Approximate values from a learned model for known or invented materials (not calculations)

[ML-DFT (r2SCAN)] cesium hexafluorohafnate (P-3m1, trigonal) (remark: without LO-TO splitting): highest-frequency Γ mode without LO–TO splitting = 572 cm^-1
[ML-r2SCANh] SmAuO2 (R-3m, rhombohedral) (remark: without LO-TO splitting): highest-frequency Γ mode without LO–TO splitting = 661 cm^-1
[ML-DFT (r2SCAN)] HfIrSi6 (P4/mmm, tetragonal): ΔH_f = -0.3 eV atom⁻¹
[ML-hybrid DFT (HSE06)] Ta2O3(SeO4)2 (Cmc21, orthorhombic): predicted electronic band gap = 4.6 eV
[ML-DFT (r2SCAN)] (100) LaPtAuP2 surface (P21/m, monoclinic): E_vac − E_F = 4.2 eV
[ML-HSE06+D3] Hg2CdTe2S (Cmc21): ΔH_f = -0.3 eV atom⁻¹
[ML-DFT (r2SCAN)] Mg4Ru2Ga5 (P2/m), (001) surface: surface formation energy = 0.9 J/m^2
[ML-DD-RSH-CAM] Ge(TeO3)2 (P21/c, monoclinic), substitutional antimony impurity at the tellurium site (remark: further charges may be stable): transition level ε(0/-) measured from the VBM = 2.7 eV
[ML-DFT (r2SCAN)] Tm2Ni4O (P-31m, trigonal): electron-phonon resistivity at 300 K = 50 uOhm cm
[ML-r2SCAN+rVV10] Cs2TlCu6S8 (P-1, triclinic): G = 15 GPa
[ML-DFT (r2SCAN)] Na2MgHf(NbO4)2(SO4) (Cc, monoclinic), (101) facet: surface formation energy = 0.9 J/m^2
[ML-r2SCAN+rVV10] P-43m Cu3TaSe4(100) on Fm-3m Ba2MgWO6(100) (remark: this method failed a lab check): work per unit area to separate the interface into two free surfaces = 1.0 J/m^2
[an ML model of the study of a defect (r2SCAN+rVV10, against HSE06's band edges)] Ba2BeTeSe2 (C2/m, monoclinic), chlorine at an interstitial site (remark: further charges may be stable): defect formation enthalpy at mid-gap E_F under the growth conditions most favourable to the defect = 1.7 eV
[ML-HSE06 + spin-orbit coupling] InAs0.8125Sb0.1875/In0.375Al0.625As on AlSb(001) (remark: this method failed a lab check): VBM of the first layer relative to the second layer = 0.2 eV
[ML-r2SCAN with HSE06 band edges] FeCo2Ga on c-BN(110) (remark: this method failed a lab check): n-type Schottky barrier height = 2.9 eV
[ML-DFT (r2SCAN)] (112) ZnAl4Te7 surface (C2, monoclinic): ionisation energy = 5.5 eV
[ML-hybrid DFT (HSE06)] SVAP (P63/m, hexagonal): predicted electronic band gap = 5.8 eV
[ML-hybrid DFT (HSE06)] LaMg2NbN4 (Pmn21), C on N's site (remark: further charges may be stable): transition level ε(0/-) measured from the VBM = 1.4 eV
[ML-DFT (r2SCAN)] amorphous Lu75S17In8 oxide (remark: a learned potential made the glass): static relative permittivity = 14
[ML-r2SCAN+rVV10] Ga25Ge7S68 glass (remark: a learned potential made the glass): E_form = -0.4 eV atom⁻¹
[ML-DFT (r2SCAN)] TiWP2 (R-3m), neutral P vacancy, P-rich: defect formation energy = 2.4 eV
[ML-DFT (r2SCAN)] As2Te3O11 (F-43m, cubic): ΔH_f = -1.1 eV atom⁻¹
[ML-DFT (r2SCAN)] Rb2Zn2ZrSeS4 (Cmcm, orthorhombic): compression modulus = 31 GPa
[ML-DFT (r2SCAN)] ScHf5Zn6 (Immm): compression modulus = 116 GPa